Machine-learning estimates, not calculations

According to ML-predicted r2SCAN+rVV10, WN(10-10) grown on In6WO12(11-20) (remark: this method failed a lab check: work of separation) has a work of separation per unit area of 1.15 J m⁻².
According to ML-predicted r2SCAN+rVV10, Cu3Al(100) grown on CuAlSe2(101) (remark: this method failed a lab check: work of separation) has a work of separation per unit area of 1.23 J m⁻².
According to ML-predicted r2SCAN+rVV10, AgCl(100) grown on PbTe(110) has a work of separation per unit area of 0.55 J m⁻².
According to ML-predicted r2SCAN+rVV10, Pd2Ge(11-21) grown on TiSb2(112) has a work of separation per unit area of 1.98 J m⁻².
According to ML-predicted r2SCAN+rVV10, PrScO3(100) grown on tetragonal BaTiO3(110) has a work of separation per unit area of 2.79 J m⁻².
At the ML-predicted r2SCAN+rVV10 level, W2B(101) grown on MgAu(110) shows a work of separation per unit area of 2.89 J m⁻².
According to ML-predicted r2SCAN+rVV10, P63/mmc K3Sb(0001) on Pmmm KAuO2(001) has a work of separation per unit area of 0.61 J m⁻².
According to ML-predicted r2SCAN+rVV10, LaSb(100) grown on ZnSiN2(010) (remark: this method failed a lab check: work of separation) has a work of separation per unit area of 1.1 J m⁻².
At the ML-predicted r2SCAN+rVV10 level, HfSiS(001) grown on In(001) shows a work of separation per unit area of 0.42 J m⁻².
According to ML-predicted r2SCAN+rVV10, TiGe2(010) grown on Nb5N6(0001) has a work of separation per unit area of 2.26 J m⁻².
According to ML-predicted r2SCAN+rVV10, Ni2B(110) grown on FePt(101) has a work of separation per unit area of 3.59 J m⁻².
According to ML-predicted r2SCAN+rVV10, LuRh2(110) grown on cubic C(100) (remark: this method failed a lab check: work of separation) has a work of separation per unit area of 3.92 J m⁻².